La3ScO6 (R-3) by ML-r²SCAN + spin-orbit coupling -> spin splitting Δ_CB 0 meV